Output of a DFT surrogate (not calculations)

monoclinic Er$_7$In$_9$O$_{24}$ [#13] by ML-r2SCAN shifted to the HSE06 gap -> 589 nm birefringence 0.0201
orthorhombic Sc$_2$ZrRhCu$_2$Si$_3$ [#38] by ML-DFT-r2SCAN -> real part of the dielectric function at 633 nm 5.4
orthorhombic MgCr$_2$Cu$_7$O$_{13}$ [#19] by ML-DFT-r2SCAN -> infrared intensity sum 13069 km/mol
orthorhombic Zn$_6$Cu [#63] by ML-DFT-r2SCAN -> lowest-energy plasmon 12.5 eV
orthorhombic CsK$_7$Y$_5$Mg$_{13}$Cu$_5$ [#30] by ML-DFT-r2SCAN -> spin wave (SW) bandwidth W$_{SW}$ 144 meV
tetragonal Y$_2$Be$_3$B$_6$O$_{15}$ [#111] by ML-r2SCAN+rVV10 -> E$_{CB2}$ − E$_{CB1}$ 0.12 eV
FrTlRe2O8 [P-3m1] by ML-r2SCAN+rVV10 shifted to the HSE06 gap -> ordinary refractive index at 589 nm 1.84
monoclinic Na$_2$LiBiO$_4$ [#13] by ML-r2SCAN+rVV10 shifted to the HSE06 gap -> Abbe value 13.9
CdAl4P4Se [R3m] by ML-r2SCAN+rVV10 and r2SCAN -> maximum longitudinal piezoelectric voltage coefficient 9 mV m/N
triclinic MgFe$_5$V$_6$O$_{24}$ [#2] by ML-r2SCAN+U -> maximum local magnetic moment 3.9 Bohr magnetons
Au2TiGa [F-43m] by ML-DFT-r2SCAN -> 550 nm reflectance 46.8 %
cubic BaCa$_3$Te$_4$ [#221] by ML-DFT-HSE06 -> predicted band gap with SOC 1.83 eV